ML estimates for possibly hypothetical materials (not first-principles results).

With ML-r2SCAN, we obtain for Ti3Ni12Si in P4/mmm a negative of the ratio of the real to the imaginary part of the permittivity at 633 nm of 0.1.

With ML-r2SCAN, we obtain for monoclinic Ti3AuSb5 in C2/m a negative of the ratio of the real to the imaginary part of the permittivity at 633 nm of 0.0.

With ML-r2SCAN, we obtain for cubic Mg13Al14 in Im-3m a negative of the ratio of the real to the imaginary part of the permittivity at 633 nm of 1.8.

With ML-r2SCAN, we obtain for monoclinic Sr3Pt4Sn2 in C2/m a negative of the ratio of the real to the imaginary part of the permittivity at 633 nm of 0.2.

With ML-r2SCAN, we obtain for trigonal LaAlSi2 in P-3m1 a negative of the ratio of the real to the imaginary part of the permittivity at 633 nm of 0.0.

Calculations on orthorhombic Sr12Tl2In4Pd3 in Cmmm with ML-r2SCAN yield a negative of the ratio of the real to the imaginary part of the permittivity at 633 nm of 0.4.

Calculations on RuAu4Al3 in R-3m with ML-r2SCAN yield a negative of the ratio of the real to the imaginary part of the permittivity at 633 nm of 0.3.

With ML-r2SCAN, we obtain for tetragonal CaGe4Rh5 in P4/mmm a negative of the ratio of the real to the imaginary part of the permittivity at 633 nm of 0.0.

Calculations on tetragonal Sr2MgZn3Ir4 in P-4m2 with ML-r2SCAN yield a negative of the ratio of the real to the imaginary part of the permittivity at 633 nm of 0.2.

With ML-r2SCAN, we obtain for hexagonal CaMg2Cu3 in P63/mmc a negative of the ratio of the real to the imaginary part of the permittivity at 633 nm of 1.9.

With ML-r2SCAN, we obtain for orthorhombic Ca2Zn5Ge3 in Ibam a negative of the ratio of the real to the imaginary part of the permittivity at 633 nm of 0.0.

With ML-r2SCAN, we obtain for tetragonal IrPd4Zr5 in P4/mmm a negative of the ratio of the real to the imaginary part of the permittivity at 633 nm of 1.0.

Calculations on tetragonal Si2NiAl in I4/mmm with ML-r2SCAN yield a negative of the ratio of the real to the imaginary part of the permittivity at 633 nm of 0.1.

Calculations on K2Th6Mg3Br7 in Pmmn with ML-r2SCAN yield a negative of the ratio of the real to the imaginary part of the permittivity at 633 nm of 0.1.

Calculations on Ta12Pd3Rh in P63/mcm with ML-r2SCAN yield a negative of the ratio of the real to the imaginary part of the permittivity at 633 nm of 0.1.

Calculations on LaZnPtIn5 in Imm2 with ML-r2SCAN yield a negative of the ratio of the real to the imaginary part of the permittivity at 633 nm of 0.3.

With ML-r2SCAN, we obtain for cubic FeBe4Ge in F-43m a negative of the ratio of the real to the imaginary part of the permittivity at 633 nm of 0.0.

With ML-r2SCAN, we obtain for orthorhombic YZrS in Pmmn a negative of the ratio of the real to the imaginary part of the permittivity at 633 nm of 0.1.

Calculations on tetragonal Mo2FeNi9 in P4/mmm with ML-r2SCAN yield a negative of the ratio of the real to the imaginary part of the permittivity at 633 nm of 0.1.

With ML-r2SCAN, we obtain for Hf2Zr2Pd in C2/m a negative of the ratio of the real to the imaginary part of the permittivity at 633 nm of 0.3.

Calculations on monoclinic Ac3Ti2TaN6 in C2/m with ML-r2SCAN yield a negative of the ratio of the real to the imaginary part of the permittivity at 633 nm of 0.2.

Calculations on orthorhombic AgPd2Sn2 in Pmmn with ML-r2SCAN yield a negative of the ratio of the real to the imaginary part of the permittivity at 633 nm of 0.7.

With ML-r2SCAN, we obtain for tetragonal BaAu3Ga in I4mm a negative of the ratio of the real to the imaginary part of the permittivity at 633 nm of 0.4.

Calculations on monoclinic Hf6C3O2Sb in C2/m with ML-r2SCAN yield a negative of the ratio of the real to the imaginary part of the permittivity at 633 nm of 0.4.